A fitted model's guesses for materials that may not exist

When the (101) surface of WPd2Au in P4/mmm is calculated with ML-r2SCAN, the work function is 4.8 eV. We ran ML-r2SCAN on a (10-14)-oriented surface of Fe6Ge in R-3m, No. 166 and found that its work function is 4.0 eV.